These calculated values have been blurred a little, so none is exact

approximate HSE06 run on sinoite (Si2N2O), Al on Si's site next to a vacancy of O (remark: at or just beyond a band edge in HSE06) finished: transition level above valence band (-1/-2) = 7.09 eV
approximate HSE06 run on HfO2 (space group Pca21), Ti occupying one Hf site and Y at a site normally held by Hf side by side (remark: the host may rearrange around Ti_Hf–Y_Hf(+1)) finished: ε(+1/0) − E_V = 0.98 eV